Approximate values: calculated results with some random noise added.

The predicted bulk-to-site segregation energy for Ga for Si in plane 3 (site 4, with 4 Si as neighbours) at a contact of amorphous Ti0.50Si0.50 on Si, sample 14, using approximate HSE06 (Ansatz, unrelaxed), is -1.1 eV.
Note on a vacancy on the In sublattice (V$_{In}$) in cubic In$_{2}$O$_{3}$: ε(0/3−) − E$_{v}$ with approximate hybrid DFT (HSE06) is about 2.55 eV.
The table lists the approximate hybrid DFT (HSE06) metastable E$_{c}$ − ε(2+/+) for a pair made of a C-for-O substitution and the H interstitial (C$_{O}$–H$_{i}$) in monoclinic ZrO$_{2}$ as about 2.43 eV.
[approximate hybrid DFT (HSE06)] The E$_{c}$ − ε(2+/+) for the N self-interstitial (N$_{i}$) in GaN is 3.0 eV.
In approximate hybrid DFT (HSE06), the association energy (energy cost of separating the pair) for neutral pair from neutral constituents associated with a pair made of a C-for-O substitution and a Mg-for-Hf substitution (C$_{O}$–Mg$_{Hf}$) in ZrHfO$_{4}$ (Pc, alloy with ordered site occupancy) (remark: the host may rearrange around Mg_Hf(0)) is 5.62 eV.
Density functional theory with approximate DFT (r2SCAN) puts the metastable ε(2+/+) − E$_{v}$ for a pair made of a F-for-O substitution and the H interstitial (F$_{O}$–H$_{i}$) in cubic Y$_{2}$O$_{3}$ (Ia$\bar{3}$) at 3.58 eV.
This section concerns a pair made of a S-for-N substitution and a Ti-for-Al substitution (S$_{N}$–Ti$_{Al}$) in AlN, whose association energy (energy cost of separating the pair) for neutral pair from neutral constituents in approximate hybrid DFT (HSE06) is about 1.26 eV.
We consider ZrSSe/HfSe$_{2}$ bilayer (remark: this method failed a lab check: barrier for holes), for which the approximate r²SCAN+rVV10 with HSE06 band edges valence band offset E$_{v}$(bottom layer) − E$_{v}$(top layer) is about 0.15 eV.
The approximate hybrid DFT (HSE06) number for the energy of the highest saddle point for an impurity jump of migration of the In$_{Al}$–V$_{Al}$ pair in AlAs (3- charge state) is about 1.4 eV.
When a pair made of a Cl-for-O substitution and the O self-interstitial (Cl$_{O}$–O$_{i}$) in corundum (Al$_{2}$O$_{3}$) is treated with approximate hybrid DFT (HSE06), the association energy (energy cost of separating the pair) for neutral pair from neutral constituents is about 4.76 eV.
Approximate hybrid DFT (HSE06) | a pair made of an As-for-N substitution and an In-for-Ga substitution (As$_{N}$–In$_{Ga}$) in GaN | association energy (energy cost of separating the pair) for neutral pair from neutral constituents | -0.32 eV
The valence band offset E$_{v}$(first layer) − E$_{v}$(second layer) that approximate HSE06 + spin-orbit coupling assigns to the junction between Al$_{0.75}$Ga$_{0.25}$As$_{0.5}$P$_{0.5}$ and Al$_{0.625}$Ga$_{0.375}$As$_{0.4375}$P$_{0.5625}$ (substrate: AlAs(001)) is about 0.08 eV.
